These calculated values have been blurred a little, so none is exact

approximate DFT (r2SCAN) run on 4H-SiC [P6_3mc], boron hopping between interstitial positions, charge state +3 finished: 2D migration barrier in the (0 0 1) plane = 1.43 eV
approximate hybrid DFT (HSE06) run on monoclinic ZrO2 [P21/c], Si on Zr's site next to Y on Zr's site (remark: some electrons of Si_Zr–Y_Zr(-3) may be the host's own; some electrons of Si_Zr(-2) may be the host's own) finished: association energy for (Si_Zr-Y_Zr) (q = -3) formed from Si_Zr (q = -2) + Y_Zr (q = -1) (positive = bound) = 0.25 eV
approximate hybrid DFT (HSE06) run on wurtzite GaN, defect pair of a vacant gallium site and oxygen incorporated on the nitrogen sublattice (VGa–ON) finished: (−/0) defect level above the top of the valence band = 0.95 eV
approximate hybrid DFT (HSE06) run on monoclinic HfO2, defect pair of silicon incorporated on the hafnium sublattice and nitrogen incorporated on the oxygen sublattice (SiHf–NO) finished: association energy for neutral defects (positive = bound) = 0.97 eV